Estimated by a model fitted to DFT

When Ni(i)–Sc(Hf) in ferroelectric orthorhombic hafnia is calculated with ML-estimated HSE06 (remark: shallow levels aren't counted), the trap level E_t − E_v (-/2-) is 5.51 eV.